Surrogate-model predictions

Crystal	Space group	Case	Functional	Remark	Result
monoclinic ZrO2	-	strontium atom occupying a zirconium site paired with a cobalt atom at an interstitial site	surrogate HSE06	shallow levels aren't counted	+1/0 charge-state transition energy above the VBM 1.7 eV
silicon	-	Sr_Si-Ti_Si pair	surrogate HSE06	-	pair binding energy for a Fermi level at mid-gap 0.87 eV
zinc-blende InP	-	vacancy of In next to interstitial Co	estimated HSE06	-	neutral-state association energy 2.65 eV
wurtzite GaN	-	Mn on Ga's site next to Y on Ga's site	ML-estimated HSE06	shallow levels aren't counted	depth of the +2/+1 level below the CBM 2.81 eV
wurtzite AlN	-	single Lu atom replacing Al and one Li atom in an interstitial position on neighbouring sites	ML-predicted HSE06	shallow levels aren't counted	energy of the +1/-1 transition above the valence band top 5.2 eV
β-Si3N4	-	Na_i-Na_i complex	ML-predicted HSE06	-	binding energy (positive if they attract) (Na_i(-1) + Na_i(-1) → Na_i–Na_i(-2)) 0.25 eV
zinc-blende GaSb	F-43m	complex of an In atom occupying a Ga site and a N atom at an interstitial site	ML-estimated HSE06	-	binding energy of the neutral pair 0.07 eV
fluorite CeO2	-	interstitial F atom paired with C at a site normally held by O at nearest-neighbour distance	ML-HSE06	-	binding energy associated with C_O(+2) + F_i(-1) → C_O–F_i(+1) 1.27 eV
wurtzite ZnO	-	Al atom occupying a Zn site paired with a C interstitial	ML-predicted HSE06	-	binding energy of the complex formed via Al_Zn(+1) + C_i(+1) → Al_Zn–C_i(+2) -0.63 eV
beta-Ga2O3	C2/m	N occupying one O site directly beside Cu on the Ga sublattice	ML-predicted HSE06	-	binding energy (positive if they attract) (Cu_Ga(0) + N_O(+1) → Cu_Ga–N_O(+1)) 1.5 eV
HfZrO4	Pc	extra Be atom between lattice sites and one K atom in an interstitial position on neighbouring sites, an ordered alloy	surrogate HSE06	shallow levels aren't counted	+3/+1 thermodynamic level (from VBM) 4.18 eV
orthorhombic Si2N2O	-	complex of substitutional Ga on the Si site and one Fe atom in an interstitial position at nearest-neighbour separation	surrogate HSE06	-	neutral binding energy 3.78 eV
rhombohedral LaAlO3	R-3c	C on O's site next to Fe on La's site	ML-HSE06	-	binding energy (positive if they attract) (between neutral defects) 1.83 eV
4H-SiC	-	Mn_i(+3)	surrogate r2SCAN	-	migration barrier 2.88 eV
α-quartz SiO2	-	vacancy of O next to interstitial Li	ML-HSE06	-	binding energy with the Fermi level at the valence band's top -1.63 eV
TiO2	-	diffusing Ta interstitials, q = +3, rutile	ML-estimated r2SCAN	-	migration barrier 1.73 eV
α-Al2O3	-	Nb at a site normally held by Al and Cl at a site normally held by O on neighbouring sites	estimated HSE06	-	binding energy with pair and constituents neutral 2.15 eV
monoclinic HfO2	P21/c	first-neighbour pair formed by a vacant Hf site and In occupying one Hf site	surrogate HSE06	-	binding energy with the Fermi level at the conduction band's bottom -0.66 eV
InGaAs2	P-4m2	+2 state of the Hf interstitial, ordered zinc-blende	estimated HSE06	-	migration energy 1.23 eV
bulk 2H-MoS2	-	rhenium replacing a molybdenum atom beside a Nb_Mo substitution	ML-predicted HSE06	-	binding energy for Nb_Mo(-1) + Re_Mo(+1) → Nb_Mo–Re_Mo(0) 0.35 eV
GaP	F-43m	Zr_Ga–V_Ga pair, q = -2, zinc-blende	ML-r2SCAN	-	migration energy 2.16 eV
cubic BN	-	single Si atom replacing B with P on the B sublattice as its nearest neighbour	surrogate HSE06	-	binding energy evaluated at mid-gap -1.59 eV
hafnon, HfSiO4	-	Ga in place of one O atom next to a vacancy on the Si site	ML-predicted HSE06	-	energy released by the reaction Ga_O(+2) + v_Si(-1) → Ga_O–v_Si(+1) 9.05 eV
Cu2O	Pn-3m	nearest-neighbor pair of an extra, interstitial Cr atom and Na in place of one Cu atom	ML-predicted HSE06	shallow levels aren't counted	+1/0 level, VBM-referenced 1.62 eV
CaF2	Fm-3m	Br(i) with charge -1, fluorite-type	estimated r2SCAN	-	diffusion barrier 0.73 eV
zinc-blende GaAs	-	Na on Ga's site next to Zn on Ga's site	surrogate HSE06	-	binding energy of the pair in charge state -3 -0.59 eV
bixbyite In2O3	Ia-3	Nb_In-S_O complex	ML-estimated HSE06	shallow levels aren't counted	transition level above valence band (+6/+4) 0.36 eV
crystalline InGaZnO4, with Ga and Zn ordered in rows	-	Cd substituting for Ga paired with Si in place of one O atom	surrogate HSE06	shallow levels aren't counted	transition level above valence band (+5/+3) 1.38 eV
SiGe, ordered as zinc blende (the real alloy is random)	-	complex of a Sn atom occupying a Si site and a N_i interstitial	ML-estimated HSE06	-	charge-conserving binding energy for Sn_Si(0) + N_i(+1) → Sn_Si–N_i(+1) 0.13 eV
ZnSe	F-43m	0 state of diffusing Al interstitials, zinc-blende	estimated r2SCAN	-	diffusion barrier 0.95 eV
A-type La2O3	-	S_O-Y_La pair	ML-predicted HSE06	shallow levels aren't counted	transition level above valence band (+2/0) 2.08 eV
diamond-cubic Ge	-	substitutional Te on the Ge site next to Si occupying one Ge site	estimated HSE06	-	binding energy (positive if they attract) (Si_Ge(0) + Te_Ge(+2) → Si_Ge–Te_Ge(+2)) -0.08 eV